Machine-learning estimates, not calculations

According to ML-DFT-HSE06, hafnium at the gallium position paired with vanadium in an interstitial position in beta-gallium(III) oxide in #12 has a binding energy (positive if they attract) (Hf_Ga(+1) + vanadium_i(+2) → Hf_Ga–vanadium_i(+3)) of -0.84 eV. At the ML-estimated HSE06 level, the V_N-Fe_i complex in cubic BN shows a binding energy when E_F lies at the conduction band's bottom of 3.89 eV. According to ML-predicted HSE06, a Ti atom occupying a Cu site paired with substitutional Ti on the Cu sublattice in cuprite (Cu2O) (remark: shallow levels aren't counted) has a transition level above valence band (+1/0) of 1.35 eV. According to ML-estimated HSE06, a P vacancy beside Br on the P site in zinc-blende GaP in F-43m has a reaction energy gain for Br_P(+2) + v_P(+1) → Br_P–v_P(+3) of -0.27 eV. According to ML-estimated HSE06, As atom at an interstitial site in charge state +3 in HfO2 in Pca21 (polar orthorhombic) has a migration enthalpy of 2.23 eV. According to ML-estimated HSE06, lanthanum replacing a hafnium atom next to substitutional molybdenum on the silicon sublattice in HfSiO4 in I41/amd (remark: shallow levels aren't counted) has a 0/-1 thermodynamic level (from VBM) of 4.04 eV. At the ML-HSE06 level, a complex of Na replacing a W atom and interstitial Na in 2H-WS2 (remark: shallow levels aren't counted) shows a 0/-1 level relative to the VBM of 0.34 eV. At the ML-estimated HSE06 level, substitutional Be on the Zn site as a nearest neighbour of substitutional Cl on the O site in wurtzite ZnO in P63mc shows a binding energy (positive if they attract) (Be_Zn(0) + Cl_O(+1) → Be_Zn–Cl_O(+1)) of 0.41 eV. According to ML-estimated HSE06, the 1NN complex of the Hf-on-Ge substitution with In substituting for Ge in tetragonal GeO2 (remark: shallow levels aren't counted) has a E(0/-1) − E_VBM of 0.38 eV. At the estimated HSE06 level, Ta on Si moving with a neighbouring V_Si with charge -2 in 3C-SiC shows an energy barrier for diffusion (excluding formation) of 3.96 eV. At the ML-estimated HSE06 level, the Ta_Zr-Zn_Zr complex in monoclinic ZrO2 in P21/c (remark: shallow levels aren't counted) shows a transition level above valence band (+1/0) of 1 eV. According to ML-estimated r2SCAN, migration of interstitial Sb in YOF in R-3m (rhombohedral, charge +1) has a migration barrier of 1.47 eV. According to ML-estimated HSE06, Li at a Ga site paired with a P atom occupying a Ga site in wurtzite GaN has a binding energy (positive if they attract) (Fermi level at the conduction band's bottom) of 1.76 eV. According to estimated HSE06, interstitial As diffusion in BeO in P63mc (wurtzite, charge -1) has a migration enthalpy of 1.4 eV. According to surrogate HSE06 hybrid DFT, an oxygen substitutional neighboring the vanadium interstitial in c-elemental silicon (remark: shallow levels aren't counted) has a (0/1−) acceptor level above the valence band of 1.02 eV. At the ML-estimated HSE06 level, the nearest-neighbour configuration of P occupying one Al site and a single F atom replacing O in α-Al2O3 shows an energy lowering upon pairing, F_O(+1) + P_Al(+2) → F_O–P_Al(+3) of -0.78 eV. At the ML-HSE06 level, an interstitial Cr atom paired with substitutional S on the N site at nearest-neighbour distance in β-Si3N4 in P63/m shows a binding energy for E_F pinned at the valence band's top of -1.52 eV. According to ML-predicted HSE06, a complex of substitutional iron on the hafnium sublattice and lanthanum in place of one zirconium atom in Hf0.5Zr0.5O2 in hafnia's polar orthorhombic form, with Hf and Zr in alternate (001) planes has an energy lowering upon pairing, Fe_Hf(+1) + La_Zr(-1) → Fe_Hf–La_Zr(0) of 0.62 eV. According to estimated HSE06, a complex of a missing Si atom and an extra, interstitial Cu atom in zinc-blende SiGe (an ordered alloy) (remark: shallow levels aren't counted) has a transition level above valence band (+1/0) of 0.04 eV. At the surrogate HSE06 level, a complex of a Hf atom occupying a Ca site and a H_i interstitial in cubic CaF2 shows a binding energy of the pair in charge state +1 of 2.24 eV. At the surrogate r²SCAN level, migration of the vanadium interstitial in rhombohedral LiTaO3 in R3c (q = +2) shows a migration barrier of 2.22 eV. According to ML-predicted HSE06, Na on La's site next to S on O's site in hexagonal La2O3 has an energy released by the reaction Na_La(0) + S_O(+6) → Na_La–S_O(+6) of 2.92 eV. According to ML-HSE06, the Ag_Ga-Mn_In pair in In0.5Ga0.5As, with In and Ga in alternate (001) planes (the real alloy is mostly random) (remark: shallow levels aren't counted) has a location of ε(0/-1) above the valence band edge of 0.17 eV. According to estimated HSE06, a nearest-neighbor pair of a W_Sn substitution and substitutional Sc on the Sn sublattice in rutile SnO2 in P42/mnm (remark: shallow levels aren't counted) has a E(+1/0) − E_VBM of 2.75 eV.